Learned estimates of DFT results for materials that may not exist (not simulated directly)

crystalline Ti3BaN4 gate on HfSiO4 | ML-DFT (r2SCAN) (remark: a learned potential made the glass) | unrelaxed work of separation 1.49 J/m²
Ca3VN3(010)/In4Sn3O12(001) heterostructure | ML-r2SCAN+rVV10 with HSE06 band edges | valence offset (film less substrate) 2.82 eV